Surrogate-model predictions for possibly hypothetical materials (not simulated directly)

Task: estimate the ML-HSE06+SOC result for ZnSe/Al0.5625Ga0.4375As on GaAs(001) (remark: this method failed a lab check).
Answer: conduction-band edge of Al<sub>0.5625</sub>Ga<sub>0.4375</sub>As above that of ZnSe 0.3 eV

Task: estimate the ML-HSE06+SOC result for Al0.75Ga0.25P/Al0.3125Ga0.6875As on AlAs(001) (remark: this method failed a lab check).
Answer: conduction-band edge of Al<sub>0.3125</sub>Ga<sub>0.6875</sub>As above that of Al<sub>0.75</sub>Ga<sub>0.25</sub>P 0.4 eV

Q: What does ML-HSE06+SOC give for the interface of In<sub>0.875</sub>Ga<sub>0.125</sub>As<sub>0.875</sub>P<sub>0.125</sub> with ZnTe<sub>0.75</sub>S<sub>0.25</sub>, pseudomorphic on InAs(001) (remark: this method failed a lab check)?
A: The conduction-band edge of ZnS<sub>0.25</sub>Te<sub>0.75</sub> above that of In<sub>0.875</sub>Ga<sub>0.125</sub>As<sub>0.875</sub>P<sub>0.125</sub> is 1.1 eV.

Q: What does ML-HSE06+SOC give for Cd0.3125Mg0.6875Se/Al0.75Ga0.25As0.3125Sb0.6875 on InP(001) (remark: this method failed a lab check)?
A: The conduction-band edge of Al<sub>0.75</sub>Ga<sub>0.25</sub>As<sub>0.3125</sub>Sb<sub>0.6875</sub> above that of Cd<sub>0.3125</sub>Mg<sub>0.6875</sub>Se is 0.5 eV.

Task: estimate the ML-HSE06+SOC result for Hg0.1875Cd0.8125S/Al0.3125Ga0.6875As0.625Sb0.375 on AlAs0.5625Sb0.4375(001) (remark: this method failed a lab check).
Answer: conduction-band edge of Al<sub>0.3125</sub>Ga<sub>0.6875</sub>As<sub>0.625</sub>Sb<sub>0.375</sub> above that of Hg<sub>0.1875</sub>Cd<sub>0.8125</sub>S 0.8 eV

Q: What does ML-HSE06+SOC give for Al0.875Ga0.125As0.375Sb0.625/Zn0.75Cd0.25S0.1875Se0.125Te0.6875 on GaSb(001) (remark: this method failed a lab check)?
A: The conduction-band edge of Zn<sub>0.75</sub>Cd<sub>0.25</sub>S<sub>0.1875</sub>Se<sub>0.125</sub>Te<sub>0.6875</sub> above that of Al<sub>0.875</sub>Ga<sub>0.125</sub>As<sub>0.375</sub>Sb<sub>0.625</sub> is -0.3 eV.

Task: estimate the ML-HSE06+SOC result for the interface of In<sub>0.3125</sub>Al<sub>0.5625</sub>Ga<sub>0.125</sub>P with GaP<sub>0.6875</sub>As<sub>0.3125</sub>, pseudomorphic on GaAs(110) (remark: this method failed a lab check).
Answer: conduction-band edge of GaAs<sub>0.3125</sub>P<sub>0.6875</sub> above that of In<sub>0.3125</sub>Al<sub>0.5625</sub>Ga<sub>0.125</sub>P 0.1 eV

Task: estimate the ML-HSE06+SOC result for the interface of Ge<sub>0.65625</sub>Si<sub>0.34375</sub> with Ga<sub>0.8125</sub>Al<sub>0.1875</sub>As, pseudomorphic on GaAs(110) (remark: this method failed a lab check).
Answer: conduction-band edge of Al<sub>0.1875</sub>Ga<sub>0.8125</sub>As above that of Si<sub>0.34375</sub>Ge<sub>0.65625</sub> 0.2 eV

Task: estimate the ML-HSE06+SOC result for the interface of Ga<sub>0.0625</sub>In<sub>0.9375</sub>As with InP, pseudomorphic on Ge<sub>0.90625</sub>Sn<sub>0.09375</sub>(110) (remark: this method failed a lab check).
Answer: conduction-band edge of InP above that of In<sub>0.9375</sub>Ga<sub>0.0625</sub>As 0.4 eV

Task: estimate the ML-HSE06+SOC result for the interface of Zn<sub>0.375</sub>Cd<sub>0.625</sub>S<sub>0.6875</sub>Te<sub>0.3125</sub> with Al<sub>0.625</sub>Ga<sub>0.375</sub>As<sub>0.125</sub>Sb<sub>0.875</sub>, pseudomorphic on InP(001) (remark: this method failed a lab check).
Answer: conduction-band edge of Al<sub>0.625</sub>Ga<sub>0.375</sub>As<sub>0.125</sub>Sb<sub>0.875</sub> above that of Zn<sub>0.375</sub>Cd<sub>0.625</sub>S<sub>0.6875</sub>Te<sub>0.3125</sub> 0.8 eV

Task: estimate the ML-HSE06+SOC result for In0.5Al0.5As/In0.0625Al0.1875Ga0.75As0.5P0.5 on InP(001) (remark: this method failed a lab check).
Answer: conduction-band edge of In<sub>0.0625</sub>Al<sub>0.1875</sub>Ga<sub>0.75</sub>As<sub>0.5</sub>P<sub>0.5</sub> above that of In<sub>0.5</sub>Al<sub>0.5</sub>As 0.0 eV

Q: What does ML-HSE06+SOC give for the interface of Ga<sub>0.3125</sub>Al<sub>0.6875</sub>As with Ga<sub>0.6875</sub>In<sub>0.3125</sub>P, pseudomorphic on InP(110) (remark: this method failed a lab check)?
A: The conduction-band edge of In<sub>0.3125</sub>Ga<sub>0.6875</sub>P above that of Al<sub>0.6875</sub>Ga<sub>0.3125</sub>As is -0.4 eV.

Task: estimate the ML-HSE06+SOC result for Al0.5625Ga0.4375P/InSb on GaP(110) (remark: this method failed a lab check).
Answer: conduction-band edge of InSb above that of Al<sub>0.5625</sub>Ga<sub>0.4375</sub>P -0.7 eV

Task: estimate the ML-HSE06+SOC result for InAs0.75Sb0.25/In0.375Al0.125Ga0.5As on InP(001) (remark: this method failed a lab check).
Answer: conduction-band edge of In<sub>0.375</sub>Al<sub>0.125</sub>Ga<sub>0.5</sub>As above that of InAs<sub>0.75</sub>Sb<sub>0.25</sub> 0.3 eV

Task: estimate the ML-HSE06+SOC result for the interface of CdSe with Cd<sub>0.875</sub>Hg<sub>0.125</sub>Se, pseudomorphic on ZnTe(110) (remark: this method failed a lab check).
Answer: conduction-band edge of Hg<sub>0.125</sub>Cd<sub>0.875</sub>Se above that of CdSe -0.2 eV

Task: estimate the ML-HSE06+SOC result for the interface of Ga<sub>0.5</sub>In<sub>0.5</sub>Sb with GaSb<sub>0.875</sub>As<sub>0.125</sub>, pseudomorphic on InAs<sub>0.8125</sub>Sb<sub>0.1875</sub>(110) (remark: this method failed a lab check).
Answer: conduction-band edge of GaAs<sub>0.125</sub>Sb<sub>0.875</sub> above that of In<sub>0.5</sub>Ga<sub>0.5</sub>Sb -0.2 eV